ML estimates for materials that may not exist

[ML-DFT-HSE06] CsBe4P3(010) (space group Pca2_1), from the bulk band edges: ionization energy = 2.5 eV